Estimated by a model fitted to DFT

| formula | method | remark | result |
|---|---|---|---|
| hexagonal AuSn(0001) grown on hexagonal YCo5(0001) | ML-predicted r2SCAN+rVV10 | - | work of separation (WoS) 3.12 J/m² |
| Tl(0001) coating on C(111) (diamond structure) | ML-predicted r2SCAN+rVV10 | this method failed its lab check | interfacial cleavage energy 0.66 J/m² |